Estimated by a model fitted to DFT

Formula; Method; Remark; Work of separation [J/m2]
Ca (001)/Ta₂C (0001) (anti-CdI2 structure) interface; surrogate r2SCAN+rVV10; this method has passed no lab check, and failed one on pairs that react; 2.14
NbB (111) [Cmcm] grown on PtSi (011) [Pnma]; surrogate r2SCAN+rVV10; -; 3.17
FeAl₆ (001) [Cmcm] grown on ZnV₂O₆ (201) [C2/m]; surrogate r2SCAN+rVV10; this method failed a lab check: work of separation; 2.66
SiC (110) [F4̄3m] grown on Sr₃Ti₂O₇ (001) [I4/mmm]; surrogate r2SCAN+rVV10; -; 1.48
NaErS₂ (0001) [R3̄m] grown on MgF₂ (110) [P4₂/mnm]; surrogate r2SCAN+rVV10; -; 0.4
ZrGeTe₄ (010) [Cmc2₁] grown on Mg₂Si (110) [Fm3̄m]; surrogate r2SCAN+rVV10; -; 0.47
Sr₂NI (0001) [R3̄m] grown on CaCd₂Sb₂ (0001) [P3̄m1]; surrogate r2SCAN+rVV10; -; 0.21
PtIn₂ (111) [Fm3̄m] grown on Nb (110) [Im3̄m]; surrogate r2SCAN+rVV10; -; 2.57
ZnGeAs₂ (101) [I4̄2d] grown on KAs (010) [P2₁2₁2₁]; surrogate r2SCAN+rVV10; -; 0.51
Fm-3m HoS(100) on Pbcn FeAl3Si2(001); surrogate r2SCAN+rVV10; -; 1.63
CuPd(110) on HfN(110) (rock salt structure); surrogate r2SCAN+rVV10; this method has passed no lab check, and failed one on pairs that react; 3.69
Fm-3m VH2(110) on Cmcm TaB(010); surrogate r2SCAN+rVV10; -; 3.93
P-4m2 AlInP2(100) [zincblende (110)] on Cmc21 BaMgF4(010); surrogate r2SCAN+rVV10; -; 0.98
P63/mmc Ti3SiC2(0001) on C2/c CaAl4O7(110); surrogate r2SCAN+rVV10; this method failed a lab check: work of separation; 2.4
Fm-3m Al(100) on Im-3m Ir3Ge7(100); surrogate r2SCAN+rVV10; -; 2.04
In (001) [I4/mmm] grown on Pd₄S (100) [P4̄2₁c]; surrogate r2SCAN+rVV10; -; 2.96
Pb(111) on In2O3(01−12) (corundum structure); surrogate r2SCAN+rVV10; this method failed a lab check: a work of adhesion's change between two substrates; 0.93
CoO (100) [Fm3̄m] grown on LaOCl (001) [P4/nmm]; surrogate r2SCAN+rVV10; -; 0.54
NiAl (110) [Pm3̄m] grown on FeCo (110) [Pm3̄m]; surrogate r2SCAN+rVV10; -; 4.3
Rh (111) [Fm3̄m] grown on Mn₂Au (001) [I4/mmm]; surrogate r2SCAN+rVV10; -; 4.36
Nb₂GaC (0001) [P6₃/mmc] grown on ZnO (0001)B [P6₃mc]; surrogate r2SCAN+rVV10; this method failed a lab check: work of separation; 3.92
Zr₃Al₃C₅ (0001) [P6₃/mmc] grown on BaAg₅ (0001) [P6/mmm]; surrogate r2SCAN+rVV10; -; 2.11
Ni₃Si (111) [Pm3̄m] grown on Sr (101̄0) [P6₃/mmc]; surrogate r2SCAN+rVV10; -; 2.28
LaMg (100) [Pm3̄m] grown on PrMg₂ (110) [Fd3̄m]; surrogate r2SCAN+rVV10; -; 1.59